Surrogate-model predictions

crystal & system & theory & neutral-state association energy [eV] \\
\hline
rutile SnO2 & I occupying one O site paired with one Zr atom in place of a host Sn atom at nearest-neighbour distance & ML-predicted HSE06 & 0.23 \\